Estimated by a model fitted to DFT

estimated r2SCAN+rVV10 predicts that P63/mmc Cd(0001) on P63/mcm Sc5Si3(0001) has a work of separation of 2 J/m².